Surrogate-model predictions for real and hypothetical materials (not simulated directly):

Calculations on Rh(001) on LaAlO3(10−14) with ML-r²SCAN+rVV10 with HSE06 band edges yield a Schottky barrier Φ_n of 2.05 eV.

Calculations on Al(001) on rutile-type SiO2(100) with ML-r²SCAN+rVV10 with HSE06 band edges yield a Schottky barrier Φ_n of 2.30 eV.

With ML-r²SCAN+rVV10 with HSE06 band edges, we obtain for Ga(010) on MgWO4(010) a Schottky barrier Φ_n of 0.85 eV.

Calculations on Pb(111) on ScN(001) (rock salt structure) with ML-r²SCAN+rVV10 with HSE06 band edges yield a Schottky barrier Φ_n of -0.18 eV.